Machine-learning estimates, not calculations

formula, functional, remark, W_sep [J/m2]
cubic Mo3Ge(100)/orthorhombic Ti9Se2(010) interface, ML-predicted r²SCAN+rVV10, -, 3.16
cubic YMg(111)/tetragonal MoSi2(001) interface, ML-predicted r²SCAN+rVV10, -, 2.84
cubic Ni3Si(110)/orthorhombic Y3Ge5(001) interface, ML-predicted r²SCAN+rVV10, -, 3.64
Pmmn Cu3Sn(001) on P63/mmc Hf(0001), ML-predicted r²SCAN+rVV10, -, 3.38
P-421c Pd4Se(001) on R-3c Ti2O3(01-12), ML-predicted r²SCAN+rVV10, -, 2.5
tetragonal ScPO4(110)/rhombohedral La4Ti3O12(01-12) interface, ML-predicted r²SCAN+rVV10, -, 0.94
cubic Ca(100)/monoclinic Ba2TiO4(001) interface, ML-predicted r²SCAN+rVV10, this method failed a lab check: work of separation, 0.87
cubic InTe(111)/cubic DyH2(111) interface, ML-predicted r²SCAN+rVV10, -, 1.36
cubic HoAs(100)/orthorhombic PtGe2(110) interface, ML-predicted r²SCAN+rVV10, -, 1.26
I4/mmm SnF4(001) on F-43m HfPdSn(100), ML-predicted r²SCAN+rVV10, -, 1.96
orthorhombic P(010)/cubic GaN(110) interface, ML-predicted r²SCAN+rVV10, -, 0.93
hexagonal TaSi2(0001)/hexagonal K3P(0001) interface, ML-predicted r²SCAN+rVV10, this method failed a lab check: work of separation, 0.62
orthorhombic SrCO3(100)/tetragonal BaTiO3(100) interface, ML-predicted r²SCAN+rVV10, -, 0.88
orthorhombic HfGe2(010)/cubic NiO(100) interface, ML-predicted r²SCAN+rVV10, this method failed a lab check: work of separation, 1.32
cubic Rh2P(100)/cubic Nb3Sn(110) interface, ML-predicted r²SCAN+rVV10, -, 5.58
interface between Sb(0001) and Ti-ended TiB2(0001), ML-predicted r²SCAN+rVV10, "this method has passed no lab check, and failed one on pairs that react", 2.48
P-3m1 Sb2Te(0001) on Ibam SiSe2(100), ML-predicted r²SCAN+rVV10, this method failed a lab check: work of separation, 0.17
tetragonal AlInP2(100) [zincblende (110)]/orthorhombic BaCu4S3(011) interface, ML-predicted r²SCAN+rVV10, -, 1.21
cubic TiC(100)/orthorhombic AlO2H(100) interface, ML-predicted r²SCAN+rVV10, this method failed a lab check: work of separation, 0.44
F-43m HfPdSn(100) on F-43m DyNiSb(100), ML-predicted r²SCAN+rVV10, -, 3.13
trigonal Ag2F(10-10)/orthorhombic CsPbBr3(010) interface, ML-predicted r²SCAN+rVV10, this method failed a lab check: work of separation, 0.88
tetragonal MgSb2O6(100)/cubic CsPbF3(100) interface, ML-predicted r²SCAN+rVV10, -, 0.62
cubic TmTl(100)/cubic ScSb(100) interface, ML-predicted r²SCAN+rVV10, -, 1.74
cubic TbAs(100)/cubic ThP(100) interface, ML-predicted r²SCAN+rVV10, -, 1.8
P63/mmc WSe2(0001) on P4/nmm ThOS(001), ML-predicted r²SCAN+rVV10, -, 0.31
R-3m Bi3Se4(0001) on C2/m TaSb2(20-1), ML-predicted r²SCAN+rVV10, -, 0.31
Pbam Ru5Si3(010) on R-3m KHoS2(0001), ML-predicted r²SCAN+rVV10, this method failed a lab check: work of separation, 0.45
cubic RuAl(100)/tetragonal VNi3(001) interface, ML-predicted r²SCAN+rVV10, -, 5.81
cubic VTc(100)/tetragonal LaCuOSe(100) interface, ML-predicted r²SCAN+rVV10, this method failed a lab check: work of separation, 2.33
cubic HfRu(111)/cubic VH2(111) interface, ML-predicted r²SCAN+rVV10, -, 3.34
cubic CaO(100)/cubic SrS(100) interface, ML-predicted r²SCAN+rVV10, -, 0.46
cubic ZrRu(100)/cubic Ta(110) interface, ML-predicted r²SCAN+rVV10, -, 5.37